Surrogate-model predictions for real and hypothetical materials:

YMgGaS4 (Imma), T/K = 300
functional: ML-r²SCAN
isotopically pure κph: 6.2 W/m·K

amorphous Si62La26Ti12 oxide
functional: ML-r2SCAN with HSE06's shift
remark: a learned potential made the glass; this method failed a lab check
predicted E_Tauc: 4.72 eV

FeRhB (Pnma), (210)-oriented surface
functional: ML-r²SCAN
electron work function: 4.86 eV

Y6RhTe2 (P-62m)
functional: ML-r2SCAN+rVV10
predicted bandgap: 0.00 eV

Ti3SiC2/BeTe (110) interface
functional: ML-r²SCAN
areal energy density of the interface: -0.63 J m-2

Na4(OCN)I3 (Pnma)
functional: ML-r²SCAN
formation enthalpy: -1.23 eV/atom

glassy germanium tantalum oxide (Ta/(Ge+Ta) = 0.18)
functional: an ML model of a learned potential
dens.: 3.91 g/cm3

Na3TaO4 (C2/m), Br_O
functional: ML-r2SCAN with HSE06 band edges
remark: further charges may be stable
trap level Et − Ev (+/0): 4.52 eV

glassy Ge–Si–Te (15 at.% Ge, 7 at.% Si and 78 at.% Te)
functional: an ML model of a learned potential
dens.: 5.18 g/cm3

Ca2Ni2Zn (C2/c)
functional: ML-r²SCAN
electrical resistivity at 300 K: 19.7 uOhm cm

HoAl3P2 (C2/m), (001)-oriented surface
functional: ML-r²SCAN
specific surface energy: 0.83 J m-2

Ba8Zn3Cu2AgSn (P3m1)
functional: ML-r²SCAN
modulus of rigidity (G): 8.1 GPa

Cs2RbPuSbBr5Cl7 (Pmm2)
functional: ML-r2SCAN+rVV10
electron effective mass m*: 6.7 mₑ

Cr3(BO3)2 (Pnnm)
functional: ML-r2SCAN+U
formation enthalpy: -2.26 eV/atom

AgPb4O4Cl (P4/n)
functional: ML-r2SCAN+rVV10
formation enthalpy: -1.15 eV/atom

NiV/a-HfO2 gate stack
functional: ML-r²SCAN
remark: a learned potential made the glass
unrelaxed work of separation: 2.81 J m-2